Surrogate-model predictions

Hf0.5Zr0.5O2 in hafnia's polar orthorhombic form, with Hf and Zr in alternate (001) planes, interstitially diffusing Re in charge state +3 / ML-estimated r2SCAN / activation energy for migration: 2.53 eV
Si2N2O, Cl on N moving with a neighbouring V_N [+3], orthorhombic / ML-estimated HSE06 / kinetic barrier to long-range diffusion: 4.53 eV
CdTe in F-43m, diffusing Mo interstitials, q = +2, zinc-blende / ML-r2SCAN / migration barrier: 0.72 eV
GaP, C on P moving with a neighbouring V_P carrying total charge 0, zinc-blende / ML-estimated r2SCAN / long-range migration barrier: 2.62 eV
InP, Mo_i in charge state +3, zinc-blende / ML-predicted r2SCAN / energy barrier for diffusion (excluding formation): 1.7 eV
tetragonal SrTiO3, Al_int, q = +1 / surrogate r2SCAN / migration energy: 1.24 eV
YF3 in Pnma, Se migration by the interstitial mechanism, orthorhombic, charge 0 / ML-predicted HSE06 / rate-limiting migration barrier: 0.65 eV
W in Im-3m, Mn on W moving with a neighbouring V_W, bcc / estimated r2SCAN / long-range migration barrier: 1.96 eV
HfO2, Mn on the Hf site paired with a Hf vacancy in charge state -1, monoclinic / ML-estimated r2SCAN / hopping barrier for long-range diffusion: 3 eV
Al2O3 in C2/m, -5 state of Na_Al–V_Al pair, θ-phase / ML-predicted r2SCAN / kinetic barrier to long-range diffusion: 2.64 eV
ZnTe in F-43m, diffusing S interstitials with charge +2, zinc-blende / ML-estimated r2SCAN / migration barrier: 0.67 eV
zinc-blende GaAs, C on the As site paired with a As vacancy in the +2 charge state / ML-HSE06 / migration barrier: 2.35 eV